At the ML-r2SCAN level, (Mo,Pr)O<sub>x</sub>-inserted amorphous SiO<sub>2</sub>/HfO<sub>2</sub> (inserted cations: 75% Mo, 25% Pr) (remark: a learned potential made the glass; this method failed a lab check; the HfO2 is largely crystalline) shows a threshold shift of -0.357 V. According to ML-r2SCAN, (Cs,Bi)O<sub>x</sub>-inserted amorphous SiO<sub>2</sub>/HfO<sub>2</sub> (inserted cations: 75% Cs, 25% Bi) (remark: a learned potential made the glass; this method failed a lab check; the HfO2 is largely crystalline) has a threshold shift of -1.949 V.